# Machine-learning estimates for known or invented materials (not first-principles results)

According to ML-DFT-r2SCAN, a (001)-oriented La5V3N7Se6 surface [Pmmn] has a work function φ of 5.11 eV.